Calculated results with some random noise added

{"compound": "3C-SiC", "system": "extra, interstitial H atom paired with a H atom at an interstitial site", "method": "approximate HSE06", "Fermi-level-dependent binding energy at mid-gap [eV]": 0.34}
{"compound": "quartz (SiO2)", "space_group": "P3221", "system": "Mg_Si-P_Si complex", "method": "approximate HSE06", "remark": "the host may rearrange around Mg_Si–P_Si(+2); the host may rearrange around Mg_Si–P_Si(+1)", "+2/+1 thermodynamic level (from VBM) [eV]": 0.82}
{"compound": "monoclinic HfO2", "system": "N in place of one O atom beside Ca replacing a Hf atom", "method": "approximate HSE06", "(+1/0) level measured from the valence band maximum [eV]": 2.21}
{"compound": "α-Al2O3", "system": "complex of substitutional La on the Al sublattice and Zr at an Al site", "method": "approximate HSE06", "remark": "some electrons of La_Al–Zr_Al(-2) may be the host's own", "thermodynamic -1/-2 level above the valence band [eV]": 7.74}
{"compound": "wurtzite GaN", "system": "first-neighbour pair formed by Li on the Ga sublattice and substitutional In on the Ga site", "method": "approximate HSE06", "defect-pair binding energy for In_Ga(0) + Li_Ga(-2) → In_Ga–Li_Ga(-2) [eV]": 0.05}
{"compound": "m-ZrO2", "system": "Ga_Zr substitutional defect directly beside Mg substituting for Zr", "method": "approximate HSE06", "binding energy of the pair in charge state -3 [eV]": 0.13}